Estimates for ideal, clean interfaces

According to surrogate r2SCAN+rVV10, a Mo3Te4(10-11)/AlTaO4(010) stack (remark: this method failed a lab check: work of separation) has a work of separation of 0.49 J/m².

At the surrogate r2SCAN+rVV10 level, a Nb2B3(010)/Hf(10-11) stack shows a work of separation of 4.49 J/m².